Approximate values from a learned model for possibly hypothetical materials (not simulated directly)

tantalum in palladium at 450 K | ML-r2SCAN meta-GGA | free energy of grain boundary segregation: -0.07 eV
iridium in aluminum at 450 K | ML-r2SCAN meta-GGA | free energy of grain boundary segregation: -0.63 eV
Cd in W at 650 K | ML-r2SCAN meta-GGA | free energy of grain boundary segregation: -1.44 eV
bromine in molybdenum at 650 K | ML-r2SCAN meta-GGA | free energy of grain boundary segregation: -1.74 eV
lanthanum in ruthenium at 400 K | ML-r2SCAN meta-GGA | free energy of grain boundary segregation: -1.63 eV
hydrogen in cobalt at 850 K | ML-r2SCAN meta-GGA | free energy of grain boundary segregation: -0.20 eV
bismuth in silver at 800 K | ML-r2SCAN meta-GGA | free energy of grain boundary segregation: -0.31 eV
cadmium in aluminum at 450 K | ML-r2SCAN meta-GGA | free energy of grain boundary segregation: -0.39 eV
calcium in platinum at 600 K | ML-r2SCAN meta-GGA | free energy of grain boundary segregation: -0.81 eV
thallium in nickel at 900 K | ML-r2SCAN meta-GGA | free energy of grain boundary segregation: -0.96 eV
manganese in molybdenum at 900 K | ML-r2SCAN meta-GGA | free energy of grain boundary segregation: -0.37 eV
K in Ru at 700 K | ML-r2SCAN meta-GGA | free energy of grain boundary segregation: -1.71 eV
Li in Al at 400 K | ML-r2SCAN meta-GGA | free energy of grain boundary segregation: -0.24 eV
selenium in silver at 500 K | ML-r2SCAN meta-GGA | free energy of grain boundary segregation: -0.34 eV
Pd in Au at 450 K | ML-r2SCAN meta-GGA | free energy of grain boundary segregation: -0.05 eV
thallium in aluminum at 600 K | ML-r2SCAN meta-GGA | free energy of grain boundary segregation: -0.75 eV